Estimated by a model fitted to DFT

ML-estimated r2SCAN+rVV10 run on Pnma HfSi(110) on P21/c Pt5Se4(001) finished: work of interfacial separation = 1.95 J/m^2
ML-estimated r2SCAN+rVV10 run on FeF2(110) (P42/mnm) covered by Pt2Ge3(201) (Pnma) (remark: this method failed a lab check: work of separation) finished: work of interfacial separation = 0.97 J/m^2
ML-estimated r2SCAN+rVV10 run on PtSi(100) (Pnma) covered by In(110) (I4/mmm) finished: work of interfacial separation = 2.13 J/m^2
ML-estimated r2SCAN+rVV10 run on Sr3Ti2O7(001) (I4/mmm) covered by AlAs(100) (F-43m) finished: work of interfacial separation = 1.66 J/m^2
ML-estimated r2SCAN+rVV10 run on Fm-3m LaSe(100) on I4/m Ti4O5(001) finished: work of interfacial separation = 1.16 J/m^2
ML-estimated r2SCAN+rVV10 run on P42/mnm ZnF2(100) on Pm-3m Rb3AuO(110) finished: work of interfacial separation = 0.62 J/m^2
ML-estimated r2SCAN+rVV10 run on MoGe2(001) (Pnma) covered by Sc3InN(110) (Pm-3m) finished: work of interfacial separation = 2.99 J/m^2
ML-estimated r2SCAN+rVV10 run on Bi2O2S(110) (Pnnm) covered by CuMnAs(100) (P4/nmm) (remark: this method failed a lab check: work of separation) finished: work of interfacial separation = 1.23 J/m^2
ML-estimated r2SCAN+rVV10 run on Fm-3m CrN(100) on P63/mmc Al5C3N(0001) finished: work of interfacial separation = 1.86 J/m^2
ML-estimated r2SCAN+rVV10 run on P63mc AlN(0001)A on P63/mmc CaIn2P2(0001) finished: work of interfacial separation = 2.67 J/m^2
ML-estimated r2SCAN+rVV10 run on Fd-3m YRh2(100) on F-43m CdS(100) (remark: this method failed a lab check: work of separation) finished: work of interfacial separation = 2.19 J/m^2
ML-estimated r2SCAN+rVV10 run on Fdd2 Y3Ge5(010) on P-62m Pd2Si(10-10) finished: work of interfacial separation = 2.48 J/m^2
ML-estimated r2SCAN+rVV10 run on C2/c Nb2O5(001) on C2/c GdNbO4(110) finished: work of interfacial separation = 1.25 J/m^2
ML-estimated r2SCAN+rVV10 run on Pm-3m VTc(100) on F-43m NdPdBi(110) (remark: this method failed a lab check: work of separation) finished: work of interfacial separation = 2.86 J/m^2
ML-estimated r2SCAN+rVV10 run on CdSe(11-20) (P63mc) covered by RbTmO2(10-14) (R-3m) finished: work of interfacial separation = 0.6 J/m^2
ML-estimated r2SCAN+rVV10 run on IrO2(100) (P42/mnm) covered by LuIr2(111) (Fd-3m) finished: work of interfacial separation = 5.01 J/m^2
ML-estimated r2SCAN+rVV10 run on Fm-3m Ir(111) on Pm-3m ThRh3(110) finished: work of interfacial separation = 4.41 J/m^2
ML-estimated r2SCAN+rVV10 run on BaF2(110) (Fm-3m) covered by RbBr(110) (Fm-3m) finished: work of interfacial separation = 0.31 J/m^2
ML-estimated r2SCAN+rVV10 run on R-3m TlBiTe2(0001) on P42/mnm SnO2(110) finished: work of interfacial separation = 0.57 J/m^2
ML-estimated r2SCAN+rVV10 run on P4/nmm PbClF(001) on Pnma LaInO3(001) finished: work of interfacial separation = 0.64 J/m^2
ML-estimated r2SCAN+rVV10 run on RuAl(110) in contact with YPO4(100) (remark: this method failed a lab check: a work of adhesion's change between two substrates) finished: work of separation (WoS) = 0.81 J/m^2
ML-estimated r2SCAN+rVV10 run on ScB2(10-11) (P6/mmm) covered by K(110) (Im-3m) finished: work of interfacial separation = 0.93 J/m^2
ML-estimated r2SCAN+rVV10 run on P63/mmc V2GaC(0001) on P21/m ZrS3(001) (remark: this method failed a lab check: work of separation) finished: work of interfacial separation = 3.54 J/m^2
ML-estimated r2SCAN+rVV10 run on Pm-3m YAg(111) on P63/mcm Hf5Si3(0001) finished: work of interfacial separation = 2.76 J/m^2
ML-estimated r2SCAN+rVV10 run on Ca(111) in contact with TiC(110) (remark: this method has passed no lab check, and failed one on pairs that react) finished: work of separation (WoS) = 2.96 J/m^2
ML-estimated r2SCAN+rVV10 run on LaTe(100) (Fm-3m) covered by Os(0001) (P63/mmc) finished: work of interfacial separation = 2.27 J/m^2
ML-estimated r2SCAN+rVV10 run on BaCl2(001) (Pnma) covered by TiB(101) (Pnma) (remark: this method failed a lab check: work of separation) finished: work of interfacial separation = 1.19 J/m^2
ML-estimated r2SCAN+rVV10 run on P63/mmc Re(0001) on P63mc CdS(0001)A (remark: this method failed a lab check: work of separation) finished: work of interfacial separation = 1.99 J/m^2
ML-estimated r2SCAN+rVV10 run on Fm-3m Pt(111) on Pnma Sr3GeO(010) (remark: this method failed a lab check: work of separation) finished: work of interfacial separation = 2.16 J/m^2
ML-estimated r2SCAN+rVV10 run on RbBr(110) (Fm-3m) covered by Tc(0001) (P63/mmc) (remark: this method failed a lab check: work of separation) finished: work of interfacial separation = 0.55 J/m^2
ML-estimated r2SCAN+rVV10 run on Fe3O4(111) (Fd-3m) covered by La(0001) (P63/mmc) finished: work of interfacial separation = 2.64 J/m^2
ML-estimated r2SCAN+rVV10 run on Pm-3m TmIn3(110) on Pn-3m SiC2N4(110) (remark: this method failed a lab check: work of separation) finished: work of interfacial separation = 1.27 J/m^2